Crystal, Symmetry, Method, Result
monoclinic ZrPb₂PdO₆, Cm, ML-DFT-r2SCAN, r2SCAN high-frequency relative permittivity 7.41
Na3In2GaO6, C2/m, ML-r2SCAN and HSE06, high-frequency relative permittivity 3.34
tetragonal NH₄AlF₄, P4₂/mbc, ML-DFT-r2SCAN, high-frequency relative permittivity 2.05
MgTeS3, R3c, ML-DFT-r2SCAN, high-frequency relative permittivity 9.3
TlIrIO6, P312, "ML-HSE06, on the structure from r2SCANh", high-frequency dielectric constant (HSE06) 5.04
orthorhombic Si₈BC₆N, Pmn2₁, ML-DFT-r2SCAN, r2SCAN high-frequency relative permittivity 7.26
orthorhombic CaLaON, Pbcm, ML-DFT-r2SCAN, high-frequency relative permittivity 5.43
orthorhombic GePo₂F₁₂, Pnnm, ML-DFT-r2SCAN, high-frequency relative permittivity 2.50
orthorhombic CsAgZrS₃, Cmcm, ML-DFT-r2SCAN, r2SCAN high-frequency relative permittivity 6.70
tetragonal Ba₄MgBe₃H₁₆, P4/mmm, ML-DFT-HSE06, high-frequency relative permittivity 3.72
hexagonal LiPO₃NH₃, P6₃, ML-DFT-r2SCAN, high-frequency relative permittivity 2.47
cubic MgI₂, Pa3̄, ML-DFT-HSE06, high-frequency relative permittivity 4.37
trigonal LaPtSbO₆, P312, ML-DFT-r2SCAN, high-frequency relative permittivity 4.54
Rb4SrI6, R-3c, ML-DFT-HSE06, high-frequency relative permittivity 2.93
Hf2SeO6, P2/m, ML-DFT-HSE06, high-frequency relative permittivity 4.17
monoclinic CuP₂SeO₈, P2₁/m, ML-DFT-HSE06, high-frequency relative permittivity 3.03
orthorhombic Sb₆Pd₉W₁₀Se₁₉, Cmc2₁, ML-r2SCAN and r2SCAN+rVV10, high-frequency relative permittivity 15.2
rhombohedral ZnGe₄Se₅, R3m, ML-DFT-r2SCAN, high-frequency relative permittivity 17.6
orthorhombic Ba₂Sr₃Ca₃H₄N₄, P2₁2₁2₁, ML-DFT-r2SCAN, high-frequency relative permittivity 5.32
triclinic K₂CaPb(CO₃)₂F₂, P1̄, ML-DFT-HSE06, high-frequency relative permittivity 2.59
ThSi6Ru4Te6, R-3, ML-DFT-r2SCAN, r2SCAN high-frequency relative permittivity 19.8
GaTaO4, Cmmm, ML-DFT-r2SCAN, r2SCAN high-frequency relative permittivity 4.74
InO, I4/mmm, ML-DFT-r2SCAN, r2SCAN high-frequency relative permittivity 5.29
monoclinic C₆H₅Br₃Se, C2/c, ML-DFT-r2SCAN, r2SCAN high-frequency relative permittivity 4.03